# Approximate values from a learned model

When hexagonal Br₉CaCs₃Sn (P6₃22) is calculated with ML-r2SCAN, the density is 4.07 g/cm³.

When orthorhombic Fe₂RuSiTi₂ (Cmcm) is calculated with ML-r2SCAN, the density is 7.03 g/cm³.

When cubic Mo₈RuZn (P4̄3m) is calculated with ML-r2SCAN, the density is 10.2 g/cm³.

We ran ML-r²SCAN+rVV10 on tetragonal AsBi₄La₅ (I4/mmm) and found that its density is 7.60 g/cm³.